Surrogate-model predictions

{"compound": "wurtzite gallium nitride", "space_group": "P6_3mc, no. 186", "system": "hydrogen-copper pair (H_{i}–Cu_{Ga})", "method": "surrogate hybrid DFT (HSE06)", "binding energy (positive if they attract) (Cu_Ga(-2) + H_i(+1) → Cu_Ga–H_i(-1)) [eV]": 2.21}
{"compound": "wurtzite aluminum nitride", "space_group": "P6_3mc, no. 186", "system": "pair made of a vanadium interstitial and a carbon dopant on a nitrogen site", "method": "estimated hybrid DFT (HSE06)", "binding energy (positive if they attract) (C_N(0) + vanadium_i(+2) → C_N–vanadium_i(+2)) [eV]": 2.71}
{"compound": "4H-silicon carbide", "space_group": "P6_3mc, no. 186", "system": "fluorine-magnesium pair (F_{i}–Mg_{C})", "method": "surrogate hybrid DFT (HSE06)", "binding energy (positive if they attract) (Mg_C(+2) + F_i(+1) → Mg_C–F_i(+3)) [eV]": 1.9}
{"compound": "diamond cubic silicon", "system": "oxygen-palladium pair (O_{i}–Pd_{Si})", "method": "ML-predicted hybrid DFT (HSE06)", "binding energy (positive if they attract) (Fermi level at mid-gap) [eV]": 0.57}
{"compound": "monoclinic HfO2", "space_group": "P21/c", "system": "La on Hf's site next to interstitial Na", "method": "estimated hybrid DFT (HSE06)", "binding energy (positive if they attract) (La_Hf(0) + Na_i(+1) → La_Hf–Na_i(+1)) [eV]": 0.22}
{"compound": "β-gallium oxide", "space_group": "C2/m, no. 12", "system": "pair made of a vanadium interstitial and a gallium interstitial", "method": "surrogate hybrid DFT (HSE06)", "binding energy (positive if they attract) (Ga_i(+3) + vanadium_i(+1) → Ga_i–vanadium_i(+4)) [eV]": -0.58}
{"compound": "zinc-blende InP", "space_group": "F-43m", "system": "Zr on In's site next to interstitial Cr", "method": "ML-hybrid DFT (HSE06)", "binding energy (positive if they attract) (Zr_In(+1) + Cr_i(+2) → Zr_In–Cr_i(+3)) [eV]": -0.54}
{"compound": "monoclinic zirconia", "system": "phosphorus-lithium pair (P_{O}–Li_{Zr})", "method": "ML-hybrid DFT (HSE06)", "binding energy (positive if they attract) (Fermi level at mid-gap) [eV]": 3.64}